Read every value below as a machine-learned estimate of what the stated method would give, not as a calculation or measurement. Some random noise has been added.

Entry for the v_{Al}–Re_{La} center in rhombohedral LaAlO3 (No. 167): ML-HSE06 hybrid DFT binding energy (positive if they attract) (between neutral defects) = 2.5 eV.
In the ML-r2SCAN meta-GGA description of one Al atom in an interstitial position in the interfacial region of Tl (hcp)/Si(100) (remark: an idealized interface), the dopant segregation energy is -1.8 eV.
For a complex of Ge-site Y and Ta at an interstitial site (Y_Ge–Ta_i) in zincblende SiGe (F-43m, alloy in an ordered configuration), the ML-HSE06 hybrid DFT complex binding energy for neutral defects (isolated defects minus complex) is about 1.8 eV.
Next is Se on O's site next to Se on O's site in tetragonal SrTiO3 (I4/mcm), where ML-HSE06 hybrid DFT puts the binding energy (positive if they attract) (between neutral defects) at 0.13 eV.
According to ML-r2SCAN meta-GGA, the minimum segregation energy (interface minus semiconductor interior, at the most favourable site) for substitutional In at the interface that Ge(100) forms with NiSi2 (fluorite type) (remark: an idealized interface) equals about -0.52 eV.
According to ML-r2SCAN meta-GGA, the interfacial dopant segregation energy for the O_i defect in the interfacial region of PdGa5/Si(100) (remark: an idealized interface) equals -0.2 eV.
At the ML-r2SCAN meta-GGA level, the solute segregation energy (energy with the dopant at its preferred interface site less that with it in the semiconductor) for Ru at an interstitial site at the interface between Pt (fcc) and Ge(100) (remark: an idealized interface) is -2.1 eV.
Estimated binding energy (positive if they attract) (between neutral defects) for the strontium–chromium complex (Sr$_{Ga}$–Cr$_{i}$) in zinc-blende GaP (ML-HSE06 hybrid DFT): 2.9 eV.
In the ML-HSE06 hybrid DFT description of the complex formed by a substitutional Mo dopant and a vanadium interstitial defect in diamond cubic silicon, the binding energy of the complex (neutral defects, positive = bound) is about 1.79 eV.
System: a film of In(101) on LaGaO3(120) with 8.8 C atoms per square nanometre at the interface (remark: not checked against measurements); functional: ML-r2SCAN meta-GGA; work of separation (relaxed separated slabs minus the joined interface, per unit area, with the impurity on its preferred side): 0.4 J/m2.
